Approximate values from a learned model.

When Pb3O2 (Pbcm) is calculated with ML-r2SCAN, the elastic stiffness C33 is 50 GPa.

We ran ML-r2SCAN+rVV10 on SnCa$_5$S$_6$ (C2/m) and found that its elastic stiffness C44 is 49.1 GPa.

We ran ML-r2SCAN on Zr$_9$Ta$_3$V$_8$Sn (R$\bar{3}$m) and found that its bulk modulus (K) is 114 GPa.

When a Zn-on-In substitution (ZnIn) in InS (Pnnm) is calculated with ML-r2SCAN, against HSE06's band edges, the deepest defect level measured from the nearest band edge is 0.64 eV.

When La$_2$Hf$_2$Ni$_7$As$_5$ (P4/mbm) is calculated with ML-r2SCAN, the ε$_2$^inter(2 eV) is 16.2.

When NiFeRh (Imm2) is calculated with ML-r2SCAN, the imaginary part of the dielectric function at 633 nm is 31.1.

We ran ML-r2SCAN+rVV10 shifted to the HSE06 gap on antiperovskite Sr$_3$GeO (Pnma) and found that its photon energy at which the direct absorption coefficient reaches 10 μm⁻¹ is 1.53 eV.

When Rb$_2$LaAcO$_4$ (P2/m) is calculated with ML-r2SCAN, the crystal density is 6.09 g/cm^3.

When La$_6$TiPa$_2$P$_{14}$ (P$\bar{3}$m1) is calculated with ML-r2SCAN (remark: probably metallic, and in good metals electrons carry most of the heat), the lower limit of lattice thermal conductivity is 0.748 W m-1 K-1.

We ran ML-r2SCAN+rVV10 on Y3Sc3CuSb2 (P-62m) and found that its binding energy per atom relative to free atoms (SOC included) is 4.61 eV atom⁻¹.

We ran ML-r2SCAN+rVV10 shifted to the HSE06 gap on CeCu2Br8 (C2/m) and found that its real part of the complex refractive index at 589 nm is 2.63.

When La$_2$Ir$_4$Ga$_5$ (Fmmm) is calculated with ML-r2SCAN, the R(650 nm) is 49.3 %.

When Y5Sr4Ge (P4/mmm) is calculated with ML-r2SCAN, the RMS Fermi velocity is 2.53 ×10⁵ m/s.

When V2Pd9In (P4/mmm) is calculated with ML-r2SCAN, the atomic volume is 15.0 A^3/atom.

We ran ML-r2SCAN on Y6In3NiPd2 (P4/mmm) and found that its transport spin polarization is 7 %.

When S$_3$MnTi$_2$O$_9$ (P6$_3$mc) is calculated with ML-r2SCAN+U, the electron effective mass in the ab plane is 5.1 m₀.

We ran ML-r2SCAN on Fe$_3$Ga$_2$B$_2$ (P2/m) and found that its saturation magnetic polarisation J$_s$ is 0.004 T.

When CaNdPdZn (Amm2) is calculated with ML-r2SCAN, the Pugh's ductility index (B/G) is 2.89.

We ran ML-r2SCAN on ScYO$_3$ (P6$_3$/mmc) and found that its average phonon frequency is 344 1/cm.

When Sr$_3$CoRhO$_6$ (C2/c) is calculated with ML-r2SCAN+U and HSE06, the IR intensity of the most intense mode is 1054 km/mol.

We ran ML-HSE06 on La$_{16}$Ga$_{16}$O$_{47}$Te (C2) and found that its atomic volume is 12.8 A^3/atom.

When KCu$_7$S$_4$ (P4/n) is calculated with ML-r2SCAN shifted to the HSE06 gap, the direct absorption coefficient at 589 nm is 4.5 per μm.

When Ba$_2$LaNbO$_6$ (Pc) is calculated with ML-r2SCAN, the pressure derivative of the band gap is 10 meV/GPa.

When Mn$_7$InN$_2$ (P4/mmm) is calculated with ML-r2SCAN, the ε$_2$^inter(1 eV) is 23.4.